Approximate values from a learned model for real and hypothetical materials (not simulated directly)

[ML-r²SCAN] Mn2PtGa8 in P4/mmm: plasma frequency = 4.1 eV
[ML-r²SCAN] YSb/c-BN(001) Schottky contact: interface energy = 3.5 J/m²
[ML-r²SCAN] BeAl on amorphous ZrO2 (remark: a learned potential made the glass): unrelaxed work of separation = 2.6 J/m²
[ML-r²SCAN] Zn3Ni16Te4Se in P4mm: shear modulus = 45 GPa
[ML-r²SCAN] ScZn/amorphous Al₂O₃ stack (remark: a learned potential made the glass; this method failed a lab check): effective work function = 3.5 eV
[ML-r²SCAN] BeSc₆Ge₂B₃ in P6̄2m, no. 189: formation energy = -0.6 eV per atom
[ML-r²SCAN] Zr₃₉Mg₃N₃₅ (010) surface in P2₁2₁2, no. 18: work function = 2.8 eV
[ML-r²SCAN] LiS2 in Pbca (remark: without LO-TO splitting): highest zone-center phonon frequency = 539 cm⁻¹
[ML-r²SCAN] Co₃₃Ta₄Si₁₆B in Cmmm, no. 65: estimated band gap = 0.0 eV
[ML-HSE] Sn₂Cs₉Sb₁₀S₃ in Cm, no. 8: estimated band gap = 1.1 eV
[ML-r2SCAN, quasi-harmonic to first order] Nb₂SrO₄ in Pbcm, no. 57: mean linear thermal expansion at 300 K by r2SCAN = 6 10⁻⁶/K
[ML-r²SCAN] RhGa/Si(001) Schottky contact, with Sr segregated at the interface: interface energy = 0.2 J/m²
[ML-r2SCAN with HSE06's shift] a-In₀.₀₇Sn₀.₀₆Te₀.₈₇ (remark: a learned potential made the glass; this method failed a lab check): estimated Tauc gap = 0.4 eV
[ML-r²SCAN] Sr2Zn4Al3Si in P-6m2: estimated band gap = 0.0 eV
[ML-RPBE] Ti₅CO₂N₂ (512) surface in C2/m, no. 12: adsorption energy of N by RPBE = -0.3 eV
[ML-r²SCAN] Tm₂Te (213̄0) surface in P6₃/mmc, no. 194: surface energy = 0.9 J/m²
[ML-r²SCAN] Na3YV2O8 in P21/m, (001) surface, from the bulk band edges: ionization potential = 6.6 eV
[ML-r2SCAN+rVV10 with HSE06 band edges] monolayer SnS on Nb(100) (remark: this method failed a lab check): electron barrier = 0.9 eV
[ML-r²SCAN] a-Al₀.₄₇Si₀.₃₇Hf₀.₁₆O₁.₇₆₅ (remark: a learned potential made the glass): static dielectric constant = 8
[ML-HSE06 + spin-orbit coupling] interface of GaAs₀.₉₃₇₅Sb₀.₀₆₂₅ with Si₀.₅Ge₀.₅ (substrate: GaAs(110)) (remark: this method failed a lab check): hole barrier from the first layer into the second = -0.1 eV
[ML-HSE] Ca3Mn2PO9 in P2/c: estimated band gap = 1.4 eV
[ML-HSE06 + spin-orbit coupling] interface of In₀.₇₅Al₀.₂₅As with GaAs₀.₀₆₂₅Sb₀.₉₃₇₅ (substrate: In₀.₂₅Ga₀.₇₅Sb(001)) (remark: this method failed a lab check): electron barrier from the first layer into the second = 0.4 eV
[ML-r²SCAN] Ba₄B₂ON₄ (001) surface in Cmce, no. 64, from the bulk band edges: ionization potential = 3.5 eV
[ML-HSE06 + spin-orbit coupling] Hg0.25Zn0.75S0.6875Se0.1875Te0.125/GaP on Si0.03Ge0.97(001) (remark: this method failed a lab check): electron barrier from the first layer into the second = 0.3 eV
[ML-r²SCAN] HfFe2B6 in Immm, neutral B vacancy, B-rich: formation energy = 0.7 eV
[an ML model of the study of adsorption in HSE06+D4 (starting from r2SCAN's structures)] AuRu (221) surface in P4₂/mnm, no. 136: adsorption energy of H by HSE06+D4 = -0.6 eV
[ML-GGA-PBEsol] CoSn4Bi in C2/c: bulk modulus = 59 GPa
[ML-HSE] Cd₂HgSe₂S in Cmc2₁, no. 36, Li replacing Hg (Li_{Hg}) (remark: further charges may be stable): transition level above valence band (0/-1) = 0.0 eV
[ML-r²SCAN] NdAgO2 in R-3m, (01-12) surface (remark: 4f levels left out): ionization potential = 5.0 eV
[ML-HSE06, on the structure from r2SCAN] terbium disilicate in Fd3̄m, no. 227: electronic permittivity = 3.7
[ML-r²SCAN] Sc₁₆Pt₁₅GeO₅₆ in R3̄m, no. 166: estimated band gap = 2.2 eV
[ML-r2SCAN+rVV10] Zn₀.₆₉Sb₀.₃₁ metallic glass (remark: a learned potential made the glass): density = 6.3 g/cm³